# Surrogate-model predictions for possibly hypothetical materials (not simulated directly)

[ML-r²SCAN with HSE06's shift] amorphous Se68Ta32 (remark: a learned potential made the glass; this method failed a lab check): estimated Tauc gap = 2.00 eV
[ML-r²SCAN with HSE06's shift] amorphous B2O3-Al2O3 (47 mol% Al2O3, balance B2O3) (remark: a learned potential made the glass; this method failed a lab check): estimated Tauc gap = 6.80 eV
[ML-r²SCAN with HSE06's shift] amorphous P55Ge25Si20 (remark: a learned potential made the glass; this method failed a lab check): estimated Tauc gap = 1.27 eV
[ML-r²SCAN with HSE06's shift] amorphous Al2O3-La2O3-HfO2-ZrO2 (29.3 mol% Al2O3, 21.1 mol% La2O3 and 9 mol% ZrO2, balance HfO2) (remark: a learned potential made the glass; this method failed a lab check): estimated Tauc gap = 5.66 eV
[ML-r²SCAN with HSE06's shift] amorphous Te70Ge16Ga8In6 (remark: a learned potential made the glass; this method failed a lab check): estimated Tauc gap = 0.64 eV
[ML-r²SCAN with HSE06's shift] amorphous Te41S26As21In12 (remark: a learned potential made the glass; this method failed a lab check): estimated Tauc gap = 0.85 eV
[ML-r²SCAN with HSE06's shift] amorphous Al0.5Si0.5O1.27N0.32 (remark: a learned potential made the glass; this method failed a lab check): estimated Tauc gap = 5.63 eV
[ML-r²SCAN with HSE06's shift] amorphous ZrO2-TiO2 (30 mol% TiO2, balance ZrO2) (remark: a learned potential made the glass; this method failed a lab check): estimated Tauc gap = 4.36 eV
[ML-r²SCAN with HSE06's shift] amorphous Y56B33La11 oxynitride with 43% N (remark: a learned potential made the glass; this method failed a lab check): estimated Tauc gap = 3.68 eV
[ML-r²SCAN with HSE06's shift] amorphous La2O3-TiO2-HfO2 (32.6 mol% TiO2 and 19.3 mol% HfO2, balance La2O3) (remark: a learned potential made the glass; this method failed a lab check): estimated Tauc gap = 4.70 eV
[ML-r²SCAN with HSE06's shift] amorphous Li2O/Al2O3-doped SiO2 (17.9 mol% Li2O and 5.6 mol% Al2O3) (remark: a learned potential made the glass; this method failed a lab check): estimated Tauc gap = 6.82 eV
[ML-r²SCAN with HSE06's shift] amorphous SiO2-doped K2O (24.6 mol% SiO2) (remark: a learned potential made the glass; this method failed a lab check): estimated Tauc gap = 3.30 eV